Estimated by a model fitted to DFT

crystal, method, remark, result
Ru7B3(10-10)/W2C(010) stack, ML-r²SCAN+rVV10, -, separation work 5.21 J/m^2
TiN(001)/anti-CdI2-type Nb2C(0001) interface, ML-r²SCAN+rVV10, "this method has passed no lab check, and failed one on pairs that react", ideal work of separation (W_sep) 3.04 J/m^2
Zr5Te6(10-11)/SrTl(110) stack, ML-r²SCAN+rVV10, -, separation work 0.82 J/m^2
Cu2GeTe3(010)/Sb2Te2Se(0001) stack, ML-r²SCAN+rVV10, this method failed a lab check: work of separation, separation work 0.24 J/m^2
Mo5Si3(101)/LaMg3(110) stack, ML-r²SCAN+rVV10, -, separation work 2.68 J/m^2
YIr2(110)/MgBe2N2(0001) stack, ML-r²SCAN+rVV10, this method failed a lab check: work of separation, separation work 2 J/m^2
Ti(0001)/FeSi-type RhSi(110) interface, ML-r²SCAN+rVV10, "this method has passed no lab check, and failed one on pairs that react", ideal work of separation (W_sep) 4.28 J/m^2
Y2C(10-14)/Ho(10-10) stack, ML-r²SCAN+rVV10, -, separation work 1.86 J/m^2
Ru2B3(10-10)/Ni(110) stack, ML-r²SCAN+rVV10, -, separation work 4.15 J/m^2
Pnnm Ti2Se(100) on P-3m1 PtTe2(0001), ML-r²SCAN+rVV10, -, separation work 1.72 J/m^2
SrSe(100)/Ca2AsI(0001) stack, ML-r²SCAN+rVV10, -, separation work 0.2 J/m^2
Cu3Sn(001)/CaAl4O7(100) stack, ML-r²SCAN+rVV10, this method failed a lab check: work of separation, separation work 0.74 J/m^2
HfB12(100)/HfSi(210) stack, ML-r²SCAN+rVV10, -, separation work 3.48 J/m^2
Mg(0001)/N-terminated ε-Fe2N-type Ta2N(−12−11) interface, ML-r²SCAN+rVV10, "this method has passed no lab check, and failed one on pairs that react", ideal work of separation (W_sep) 2.45 J/m^2
Pm-3m VIr3(110) on P6/mmm HfB2(0001), ML-r²SCAN+rVV10, -, separation work 6.55 J/m^2
Fddd InOF(100) on F-43m AlP(110), ML-r²SCAN+rVV10, -, separation work 1.87 J/m^2
YbSi2(11-21)/Cu3Sn(001) stack, ML-r²SCAN+rVV10, -, separation work 1.78 J/m^2
CaNb2O6(010)/Na2Te(110) stack, ML-r²SCAN+rVV10, -, separation work 0.75 J/m^2
K(110)/fluorite-type SrF2(111) interface, ML-r²SCAN+rVV10, this method failed a lab check: a work of adhesion's change between two substrates, ideal work of separation (W_sep) 0.28 J/m^2
IrGe(011)/NiAs(10-10) stack, ML-r²SCAN+rVV10, -, separation work 1.74 J/m^2
SnS(100)/Li3Sb(111) stack, ML-r²SCAN+rVV10, -, separation work 0.58 J/m^2
P-6m2 NbN(10-10) on Pm-3n W(110), ML-r²SCAN+rVV10, -, separation work 3.98 J/m^2
P-4m2 HgCdTe2(100) [zincblende (110)] on P21/c NdPO4(001), ML-r²SCAN+rVV10, -, separation work 0.42 J/m^2
Ca3SnO(110)/InSb(110) stack, ML-r²SCAN+rVV10, -, separation work 1.3 J/m^2
Pm-3m HoHg(111) on R-3m RbYS2(10-14), ML-r²SCAN+rVV10, this method failed a lab check: work of separation, separation work 1.08 J/m^2
P63/mmc Ti3Al(0001) on Pnma LaInO3(110), ML-r²SCAN+rVV10, this method failed a lab check: work of separation, separation work 3.42 J/m^2
tetragonal MoO2(001)/Ti5Si3(10-10) stack, ML-r²SCAN+rVV10, -, separation work 3.96 J/m^2
I-42m Cu2ZnGeS4(110) on P3121 Te(10-10), ML-r²SCAN+rVV10, -, separation work 0.37 J/m^2
Fm-3m Fe3Si(100) on Fd-3m Si(110), ML-r²SCAN+rVV10, this method failed a lab check: work of separation, separation work 3.84 J/m^2
Sr3Sn2O7(100)/GaAs(110) stack, ML-r²SCAN+rVV10, -, separation work 0.55 J/m^2
Ti5Al2C3(0001)/CaSO4(001) stack, ML-r²SCAN+rVV10, this method failed a lab check: work of separation, separation work 0.92 J/m^2
Au(001)/A-type sesquioxide-type La2O3(0001) interface, ML-r²SCAN+rVV10, this method failed a lab check: a work of adhesion's change between two substrates, ideal work of separation (W_sep) 0.87 J/m^2